compound; functional; remark; φBn [eV]
Ti₃Ir/Ge(111) Schottky contact; ML-r2SCAN with HSE06 band edges; this method failed a lab check; 0.4
Hf₂Au/Si(111) Schottky contact, with segregated P; ML-r2SCAN with HSE06 band edges; this method failed a lab check; 0.3